Estimates, from a fitted model

ML-estimated ΔH_f [eV/atom]
V3CoO9 is -2.15
SiAg2S3 is -0.49
Mn2SiO6 is -2.22
MnGa6 is -0.10
Ce2N6O19 [Pnma] is -0.97
HfFe2Ni7 is -0.26
Al3Fe5 is -0.23
Al76Ni24 is -0.40
VO4 is -1.52
TbPtNO6 is -1.47
Ga2Si3N6 is -1.05
Pr2PbO5 is -2.73
NbMn is -0.14
Gd3CoSi2 [Pnma] is -0.72
La5Sn3 is -0.79
BaNa2O2 [Immm] is -2.07
Ti0.99V0.01H1.5 is -0.45
TiCe is -0.04
SrBr2(K2O)2 is -1.99
Sn0.98Ge0.02O is -1.47
InSCl7 is -0.68
Li13Co2Cl17 is -1.88
HfAl1.2Zn1.8 is -0.43
Y3HfAlSe2O14 is -2.82
Li6CuO4 is -1.86
ILaSe [P3m1] is -2.05
Sb1.9As0.1O3 is -1.45
Na3MoN3 is -0.47
FeHS2 is -0.41
SiHg2S4 is -0.50
ClEu3O4 is -3.31
cesium tetrafluoroberyllate (Cs2BeF4) is -3.32